formula	theory	remark	predicted band gap (tail states included) [eV]
amorphous Rh45Y36Ta13Si6 oxide	ML-DFT (r2SCAN)	a learned potential made the glass	2.95
amorphous Ge oxynitride with 22% N	ML-hybrid DFT (HSE06)	a learned potential made the glass	3.52